Estimates, from a fitted model

Columns: ML-estimated atomic volume Ω [Å³]; ML-estimated bulk modulus [gigapascals]; ML-estimated linear expansion coefficient [ppm/K]; ML-estimated thermal conductivity [W/m·K]; ML-estimated fusion temperature [K]
K2Tb3Fe4Se9S6 = 24.0 33.7 16.7 1.6 1164
Cs2CuAg14Bi2S12 = 22.5 39.5 21.4 0.18 965
CoIr0.18Pd2.82 [Fm-3m] = 13.96 191 13.8 57 1553
SrGe2S5 [Pnma] = 24.3 34.6 12.6 1.3 1089
Mn2SeN2O3 = 14.16 49.5 13.9 2.8 1011
MoTaC = 12.82 290 5.9 45 2957
Mn2NbRhO6 = 11.14 166 8.2 2.7 1756
BBrS2 = 22.7 13.2 26.8 3.0 503
Mn3As4H2Pb2O16 = 12.85 66 12.8 1.5 1148
F2Mn2Na2O7 = 13.75 23.9 31.7 1.9 577
KErPO4F [C2/m] = 13.67 73 15.2 1.7 1602
Ge2(SO4)3 = 12.56 41.9 11.8 5.8 858
Yb2S3O12 = 14.23 41.1 11.0 3.6 1088
Gd2GaNi2 = 19.19 81 13.7 14 1273
SmNbO3 [Pm-3m] = 12.74 175 7.9 10 2264
LiLaS2O8 [P-1] = 12.33 66 13.8 2.6 1133